To the reader: each result here is what a machine-learned model estimates the named functional would give, not a calculation or measurement. Some random noise has been added.

For an interface between Er₃Si₅ and Si (110) containing one As atom in place of a host Si atom (remark: an idealized interface), the interfacial dopant segregation energy at the ML-predicted DFT (r2SCAN) level of theory is -2.0 eV.
Note on the vacancy–aluminum complex (V(Si)–Al(Si)) in sinoite (disilicon dinitride oxide): pair binding energy for neutral pair from neutral constituents (positive = bound) with ML-predicted hybrid DFT (HSE06) is 2.2 eV.
The entry for the Pb (111)-on-MgF₂ (110) interface carrying 1.1e15 atoms/cm² of O (remark: this method failed a lab check: a work of adhesion's change between two substrates) records the ML-predicted r2SCAN+rVV10 relaxed interfacial work of separation as 0.4 J/m².
If you need the interfacial segregation energy (energy at the preferred interface site, taking the semiconductor interior as zero) for the Pt_i defect at the buried interface of La-covered Si (110) (remark: an idealized interface), ML-predicted DFT (r2SCAN) gives -3.1 eV.
When the V₃Ge/Ge (110) heterointerface hosting the N-on-Ge substitution (remark: an idealized interface) is treated with ML-predicted DFT (r2SCAN), the dopant segregation energy (best interface site relative to the semiconductor interior, negative if the interface is preferred) is -3.2 eV.
The value we adopt for the ML-predicted hybrid DFT (HSE06) E_bind for neutral pair from neutral constituents (> 0 is attractive) of a pair made of interstitial Pt and a substitutional Zr dopant in α-Ge is 2.4 eV.
Applied to vanadium on La's site next to interstitial vanadium in rhombohedral LaAlO3 (R-3c), ML-predicted hybrid DFT (HSE06) gives the binding energy of the complex for neutral defects (isolated defects minus complex) as 5.5 eV.
Modelling Si substituting for N complexed with a S interstitial in h-boron nitride with ML-predicted hybrid DFT (HSE06), one finds that the pair binding energy (energy cost of separating the pair) for neutral defects is 4.1 eV.
Applied to B-ended ZrB₂ (0001) coated with Al (111), with an amount of Cl equivalent to 1/3 ML at the boundary (remark: not checked against measurements), ML-predicted DFT (r2SCAN) gives the work of adhesion (energy per area to part the interface into relaxed surfaces, leaving the impurity where the energy is lower) as about 1.5 J/m².
Note that the ML-predicted hybrid DFT (HSE06) attachment energy (one extra neutral interstitial joining a neutral cluster, positive if bound) for a cluster of one Se substituted next to a vacancy in Ge with the S interstitial attached is 3.2 eV.
For a system consisting of the Mo₂B (relaxed from COD 1511240)/Ge (111) interface with the F interstitial (remark: an idealized interface), the ML-predicted DFT (r2SCAN) dopant segregation energy (best interface site relative to the semiconductor interior, negative if the interface is preferred) is -1.6 eV.
In this work, the bulk-to-interface transfer energy (dopant energy at the best interface site minus that in the semiconductor) for Be at a site normally held by Si at the buried interface of YGa₆-covered Si (100) (remark: an idealized interface) at the ML-predicted DFT (r2SCAN) level is -2.18 eV.
Here the relaxed adhesion energy (work per area to split the interface, minimized over which surface keeps the impurity) for the interface between Ag (111) and RuO₂ (110) containing Si at 4.3 atoms per nm² (remark: this method has passed no lab check, and failed one on pairs that react) is given by ML-predicted r2SCAN+rVV10 as about 1.26 J/m².
